Properties predicted by machine learning for possibly hypothetical materials (not calculations).

ML-r2SCAN+rVV10 run on bilayer PbBi₂Te₄ (remark: this method failed a lab check) finished: work of separation = 0.307 J/m²
ML-r2SCAN+rVV10 run on bilayer Ta₃WSe₈ (remark: this method failed a lab check) finished: work of separation = 0.363 J/m²
ML-r2SCAN+rVV10 run on bilayer SnBr₄O₁₂ (remark: this method failed a lab check) finished: work of separation = 0.456 J/m²
ML-r2SCAN+rVV10 run on bilayer MgTiTeO₆ (remark: this method failed a lab check) finished: work of separation = 0.412 J/m²